Neural-network predictions for known or invented materials (not calculations).

formula & theory & valence offset (film less substrate) [eV] \\
\hline
F-43m AlP(100) on Fdd2 Ba3P4(110) & ML-r2SCAN+rVV10 with HSE06 band edges & -0.81 \\
rhombohedral MoS2(0001)/chalcopyrite CaGeN2(100) stack & ML-r2SCAN+rVV10 with HSE06 band edges & 0.41 \\
tetragonal CuGaTe2(110)/rhombohedral Bi2Se3(0001) stack, fit 2 & ML-r2SCAN+rVV10 with HSE06 band edges & 0.87 \\
cubic ZrO2(111)/tetragonal CaO2(001) stack & ML-r2SCAN+rVV10 with HSE06 band edges & -0.88 \\